Task: estimate the ML-hybrid DFT (HSE06) result for a substitutional N impurity at the O site in orthorhombic Mg$_{3}$O$_{4}$Zn (Pmmm) (remark: further charges may be stable).
Answer: transition level above valence band (+1/0) 0.73 eV

Task: estimate the ML-hybrid DFT (HSE06) result for a H interstitial defect in pyrochlore In$_{2}$Mn$_{2}$O$_{7}$ (remark: further charges may be stable).
Answer: transition level above valence band (+1/0) 2.41 eV

Q: What does ML-hybrid DFT (HSE06) give for Mg vacancy in MgNb2O6 (C2) (remark: further charges may be stable)?
A: The transition level above valence band (+1/0) is 1.50 eV.

Q: What does ML-r2SCAN+rVV10 with HSE06 band edges give for a S vacancy in rhombohedral CuIrS$_{2}$ (R-3m) (remark: further charges may be stable)?
A: The transition level above valence band (+1/0) is 0.43 eV.

Task: estimate the ML-r2SCAN with HSE06 band edges result for a substitutional Ba impurity at the Cs site in trigonal CsMo$_{2}$O$_{8}$Sc (P-3m1) (remark: further charges may be stable).
Answer: transition level above valence band (+1/0) 4.11 eV

Task: estimate the ML-r2SCAN with HSE06 band edges result for interstitial H in CuPt2S4 (P2/m) (remark: further charges may be stable).
Answer: transition level above valence band (+1/0) 0.91 eV

Q: What does ML-hybrid DFT (HSE06) give for Ge vacancy in Bi4GeS7 (P-3m1) (remark: further charges may be stable)?
A: The transition level above valence band (+1/0) is 0.38 eV.

Q: What does ML-r2SCAN with HSE06 band edges give for a H interstitial defect in orthorhombic InMg$_{2}$N$_{4}$Sb (Pmn2$_{1}$) (remark: further charges may be stable)?
A: The transition level above valence band (+1/0) is 2.23 eV.